Estimated by a model fitted to DFT

formula; method; remark; result
I4/mmm NbGa3(101) on Cmcm ZrGe2(010); ML-predicted r2SCAN+rVV10; -; ideal work of separation (W_sep) 2.8 J/m²
hafnium digermanide (001) grown on Cu3Au(100); ML-predicted r2SCAN+rVV10; -; ideal work of separation (W_sep) 2.8 J/m²
Pt3Ge2(101) grown on NaErS2(0001); ML-predicted r2SCAN+rVV10; this method failed a lab check: work of separation; ideal work of separation (W_sep) 0.7 J/m²
A15 tungsten(111) grown on Ta4N5(100); ML-predicted r2SCAN+rVV10; -; ideal work of separation (W_sep) 4.7 J/m²
scandium trialuminide (100) grown on neodymium monotelluride (100); ML-predicted r2SCAN+rVV10; -; ideal work of separation (W_sep) 1.3 J/m²
Pnna SnWO4(010) on P-3m1 MgI2(0001); ML-predicted r2SCAN+rVV10; -; ideal work of separation (W_sep) 0.2 J/m²
zinc(0001) grown on lanthanum oxytelluride (101); ML-predicted r2SCAN+rVV10; this method failed a lab check: work of separation; ideal work of separation (W_sep) 0.7 J/m²
alumina(0001) (corundum type) covered by cerium(001); ML-predicted r2SCAN+rVV10; this method failed a lab check: a work of adhesion's change between two substrates; separation work 1.9 J/m²
niobium digermanide (0001) grown on indium fluoride (01-12); ML-predicted r2SCAN+rVV10; this method failed a lab check: work of separation; ideal work of separation (W_sep) 1.4 J/m²
titanium(10-10) grown on LaCd(100); ML-predicted r2SCAN+rVV10; -; ideal work of separation (W_sep) 2.6 J/m²
Pnna SnWO4(010) on P63/mmc K3P(10-10); ML-predicted r2SCAN+rVV10; -; ideal work of separation (W_sep) 0.9 J/m²
LaCuO3(01-12) grown on arsenic telluride (001); ML-predicted r2SCAN+rVV10; this method failed a lab check: work of separation; ideal work of separation (W_sep) 1.5 J/m²